Surrogate-model predictions for known or invented materials (not first-principles results)

Compound & Space group & System & Method & Ionization energy [eV] \\
\hline
KLiCdS$_{2}$ & P3m1, trigonal & (10$\bar{1}$0)-oriented surface, from the bulk band edges & ML-HSE06 & 4.48 \\
Gd$_{2}$ZnO$_{4}$ & C2/m, monoclinic & (001)-oriented surface, from the bulk band edges & ML-HSE06 & 6.93 \\
BiTlO$_{3}$ & Pnma, orthorhombic & (100)-oriented surface, from the bulk band edges & ML-r²SCAN & 5.91 \\
SnBaSi₂O₆(1 1 2) & Cmcm, no. 63 & from the bulk band edges & ML-r²SCAN & 6.11 \\